a-Si0.55La0.24Ta0.21O1.98
functional: ML-DFT-HSE06
remark: a learned potential made the glass
estimated E_gap (incl. tail states): 5.38 eV

Ti5Sn3 on ZnS(001)
functional: ML-DFT-r2SCAN
interfacial energy: -0.11 J/m2

(20-1) Ho2C2Te surface [C2/c, monoclinic]
functional: an ML model of the study of adsorption in HSE06 (starting from r2SCAN's structures)
OH adsorption energy (HSE06): -1.34 eV

ZrIr2 on AlGaN2(0001)
functional: ML-r2SCAN with HSE06 band edges
remark: this method failed a lab check
n-type barrier height: 1.60 eV

YPtAsO6 [P312]
functional: ML-r2SCAN, quasi-harmonic to first order
αV/3 at 300 K (r2SCAN): 4.1 10⁻⁶/K

(100) Y27AsN26 surface [Fm-3m, cubic], from the bulk band edges
functional: ML-DFT-HSE06
ionization potential: 3.60 eV

Mn6Mg2BaF18 [P4/mbm, tetragonal]
functional: ML-r2SCAN+U
effective mass of electrons: 0.54 mₑ

AlGaSb (Al content 6.25%)/In0.1875Al0.8125As0.6875Sb0.3125 on InP(001)
functional: ML-HSE06 + SOC
remark: this method failed a lab check
conduction-band edge of In0.1875Al0.8125As0.6875Sb0.3125 above that of Al0.0625Ga0.9375Sb: 0.02 eV

Cr4MgCu2S8 [R-3m, rhombohedral]
functional: ML-DFT-r2SCAN
remark: without LO-TO splitting
maximum zone-center phonon frequency (no LO-TO splitting): 400 cm⁻¹

body-centered cubic V(110) contact on tetragonal CuBSe2(110)
functional: ML-r2SCAN+rVV10 with HSE06 band edges
remark: this method failed a lab check
n-type barrier height: 1.14 eV

Li4RuZn2 [Cm]
functional: ML-r2SCAN, quasi-harmonic to first order
αV/3 at 300 K (r2SCAN): 25.3 10⁻⁶/K

SrAsTaO5 [C2/c, monoclinic]
functional: ML-DFT-r2SCAN
electronic contribution to the dielectric constant: 4.08

amorphous Al59B24Hf17 oxide
functional: ML-r2SCAN+rVV10
remark: a learned potential made the glass
formation energy per atom: -3.16 eV/atom

a-As0.43S0.31Te0.16Sb0.1
functional: ML-DFT-HSE06
remark: a learned potential made the glass
estimated electronic band gap ignoring tail states: 1.82 eV

La6Zn2N [P21/c]
functional: ML-DFT-r2SCAN
estimated band gap: 0.00 eV

a-Al0.54Si0.3Na0.16O1.49
functional: ML-r2SCAN+rVV10
remark: a learned potential made the glass
Young's modulus E: 90 GPa